Machine-learning estimates, not calculations

Compound, Method, Remark, Work of separation [J/m2]
P4/nmm InBi(102)/P4/mmm FePt(101) stack, surrogate r2SCAN+rVV10, -, 1.7
P6/mmm TaB2(10-11) on I-42d AgInSe2(110), surrogate r2SCAN+rVV10, this method failed a lab check: work of separation, 1.1
Fm3̄m Co₂MnSi(110)/I4/mmm NbGa₃(001) stack, surrogate r2SCAN+rVV10, -, 3.6
Im-3m Nb(100) on Ibam SiSe2(010), surrogate r2SCAN+rVV10, this method failed a lab check: work of separation, 2.5